These calculated values have been blurred a little, so none is exact

approximate HSE06 predicts that P at a site normally held by Te and the Cd vacancy on neighbouring sites in zinc-blende CdTe (remark: the host may rearrange around P_Te–v_Cd(+1); P_Te–v_Cd can rearrange into a lower defect; the host may rearrange around P_Te(+1)) has an energy gain upon P_Te(+1) + v_Cd(0) → P_Te–v_Cd(+1) of 1.37 eV. approximate HSE06 predicts that a complex of substitutional B on the Si sublattice and a Ge_Si substitution in quartz (SiO2) (space group P3221) has a +1/0 level relative to the VBM of 0.23 eV. approximate HSE06 predicts that In on Hf's site next to Zr on Hf's site in monoclinic HfO2 has a location of ε(0/-1) above the valence band edge of 0.31 eV. approximate HSE06 gives the Si-on-Sc substitution adjacent to the Sc vacancy in cubic Sc2O3 a binding energy (positive if they attract) (Si_Sc(+1) + v_Sc(-3) → Si_Sc–v_Sc(-2)) of 1.46 eV. approximate HSE06 gives W substituting for In adjacent to a vacancy left by a missing Zn atom in crystalline InGaZnO4, with Ga and Zn ordered in rows (remark: W_In(+3) may not be converged; the host may rearrange around v_Zn(+1); a lower state of v_Zn(+1) may be missing) a binding energy (Fermi level at the valence band's top) of -0.73 eV. approximate HSE06 gives a complex of a vacant O site and N occupying one O site at nearest-neighbour separation in periclase (MgO) a binding energy (positive if they attract) (between neutral defects) of 2.04 eV. approximate HSE06 predicts that Na on Zn's site next to interstitial Li in wurtzite ZnO (space group P63mc) (remark: a level of Na_Zn may be missing) has a stabilization energy of the pair in Na_Zn(-1) + Li_i(+1) → Na_Zn–Li_i(0) of 0.93 eV. approximate HSE06 gives a Sr atom occupying a Zr site paired with a V_O vacancy in monoclinic ZrO2 (space group P21/c) a binding energy (positive if they attract) (Fermi level at the conduction band's bottom) of -0.05 eV. approximate HSE06 gives a complex of the aluminum vacancy and a hydrogen atom at an interstitial site in w-AlN a thermodynamic +1/0 level above the valence band of 1.22 eV. approximate HSE06 gives mobile interstitial W in charge state +2 in SnO (space group P4/nmm) (tetragonal, unpaired electrons: 2) (remark: The search reached its limit of time before it had tried every likely hop, so a lower path is likelier than usual; r2SCAN's barrier changed by +0.36 eV from the smaller supercell to the larger, so it may not be converged in the cell's size; If the spin changes on the way, to 0 unpaired electrons, the barrier in r2SCAN could be as low as 2.15 eV; If the spin changes on the way, to 0 unpaired electrons, the barrier in HSE06 could be as low as 2.08 eV) an energy barrier for diffusion (excluding formation) (within the (0 0 1) plane) of 2.47 eV. approximate HSE06 predicts that an extra, interstitial carbon atom paired with a fluorine interstitial in silicon has a Fermi-level-dependent binding energy at mid-gap of 1.52 eV. approximate HSE06 predicts that a complex of an Al_Hf substitution and a W atom occupying a Hf site in HfZrO4 (space group Pc) (an ordered alloy) (remark: some electrons of Al_Hf–W_Hf(-5) may be the host's own; Al_Hf–W_Hf(-5) may not be converged; some electrons of W_Hf(-4) may be the host's own) has a reaction energy gain for Al_Hf(-1) + W_Hf(-4) → Al_Hf–W_Hf(-5) of -0.2 eV. approximate r2SCAN predicts that the Pt interstitial with charge 0 in SiC (3C) has a kinetic barrier to long-range diffusion (in all three dimensions) of 1.94 eV. approximate HSE06 predicts that the Be_Ga-F_O pair in beta-Ga2O3 (space group C2/m) has a ε(+1/0) − E_V of 0.52 eV. approximate r2SCAN predicts that interstitial Pt atoms carrying total charge 0 in zinc-blende GaAs has a migration enthalpy (in all three dimensions) of 0.64 eV. approximate r2SCAN predicts that F hopping via vacancies in LiTaO3 (space group R3c) (rhombohedral, on O's site, paired with a vacancy of O, charge +3) (remark: The guest and the vacancy have formal charges of one sign, so they may repel, and be kept together only by the definition) has a kinetic barrier to long-range diffusion (in all three dimensions) of 0.99 eV. approximate HSE06 predicts that the first-neighbour pair formed by an empty O lattice site and substitutional N on the O site in hexagonal La2O3 (remark: a level of N_O–v_O may be missing) has a complex binding energy, N_O(-1) + v_O(+2) → N_O–v_O(+1) of 0.28 eV. approximate HSE06 predicts that As migration by the interstitial mechanism in YOF (space group R-3m) (rhombohedral, charge -1) (remark: The lowest form's or the saddle's largest moves, in the smaller cell and then in HSE06, add up to over 0.8 Å, so HSE06's value is less sure) has a migration enthalpy (in all three dimensions) of 0.53 eV. approximate HSE06 gives the nearest-neighbour configuration of N occupying one O site and one Hf atom in place of a host Y atom in bixbyite Y2O3 a E_C − ε(0/-1) of -0.05 eV. approximate HSE06 predicts that the H_i defect directly beside one H atom in an interstitial position in diamond (C) (remark: at or just beyond a band edge in HSE06) has a transition level above valence band (+2/0) of -0.08 eV. approximate r2SCAN predicts that Ca migration by the vacancy mechanism in GaN (space group P63mc) (wurtzite, on Ga's site, paired with a vacancy of Ga, charge -4) (remark: The guest and the vacancy have formal charges of one sign, so they may repel, and be kept together only by the definition) has a diffusion barrier (within the (0 0 1) plane) of 2.4 eV. approximate HSE06 predicts that the +2 state of interstitial Cu atoms in CaF2 (fluorite-type, unpaired electrons: 1) has a diffusion barrier (in all three dimensions) of 1.97 eV. approximate HSE06 predicts that a nearest-neighbor pair of a Zn vacancy and substitutional Al on the Zn sublattice in zinc-blende ZnSe has a binding energy (attraction positive) for Al_Zn(+1) + v_Zn(-2) → Al_Zn–v_Zn(-1) of 1.05 eV. approximate HSE06 gives N occupying one O site paired with the Al_In substitutional defect at nearest-neighbour distance in bixbyite In2O3 (remark: the host may rearrange around Al_In–N_O(+3)) a binding energy of the pair in charge state +3 of 1.11 eV.